Estimates from a network trained on simulations for materials that may not exist (not calculations)

ML-r2SCAN+rVV10 run on film of Sb(0001) on TiN(110) (rock salt type) finished: interfacial spacing d = 2.5 Å
ML-r2SCAN+rVV10 run on Ni(111) on Ti-ended Ti5Si3(0001) (Mn5Si3 structure) finished: interfacial spacing d = 1.4 Å